Al₂FeGa₂O₈Zn (P3m1), carbon incorporated on the oxygen sublattice
functional: ML-r2SCAN with HSE06 band edges
remark: further charges may be stable
trap level Et − Ev (+/0): 0.63 eV

TlFeS₃ (thallium iron sulfide) (Cmc2₁), sulfur on the iron site
functional: ML-r2SCAN+rVV10 with HSE06 band edges
remark: further charges may be stable
trap level Et − Ev (+/0): 0.60 eV